Estimates, from a fitted model

Columns: ML-estimated average atomic volume [Å³]; ML-estimated thermal conductivity [W m⁻¹ K⁻¹]
HgN2W is 14.05 13.2
V₄HoH₇C₁₂O₂₁ is 12.31 3.10
Yb₂Y₅In₉ is 26.1 11.5
K₂FeTe₄ is 35.6 0.92
C₆H₆O₂N₂SeCl₂ is 12.35 1.86
Re₂Ni₅ is 11.92 30.7
BaLiYSe₃ is 26.4 1.54
Be₁₉As₁₀I₁₈ is 24.5 4.18
K₇As₁₀I is 32.4 0.68
Cs₀.₄Co₀.₈₆Fe₁.₆F₆ is 13.46 2.29
Li4CaP6O18 is 11.74 1.97
CsScAs₂O₇ [#4] is 16.19 2.07
LiMnH₂OF₄ is 9.85 1.90
NaZr₂SiH₄O₉ is 11.14 1.70
InFeO₄ is 11.15 6.0
K₂Cu₃P₄Cl₄O₁₂ is 16.00 2.55
CsZnCoP₂O₈ is 14.51 1.98
Li2SnHgSe4 is 25.7 1.36
Li3Sn4F19 is 12.90 3.37
Sr₂H₆I₄O₄F is 18.24 0.85
Ba₂Ir is 37.2 4.75
Pt0.9Cu0.1 is 14.72 63
Cu₃S₀.₀₂N₀.₉₈O₀.₀₃ [#221] is 13.77 5.1
LiSbRbF₆ [#62] is 15.26 1.14
Cd₂SnGeN₄ is 14.12 14.1
TbAs₂BrO₄ [#123] is 15.71 1.96
Hf₄H₈P₃O₂N₃Cl₄ is 15.74 2.23
Cs₁₃In₆As₁₀O₂ is 36.3 0.59
RbFePS₄ [#142] is 24.8 1.42
Sc4Re7Si6 is 15.23 8.3
H5Cl2N is 11.89 1.60
EuH4S2ClO8 is 11.94 2.30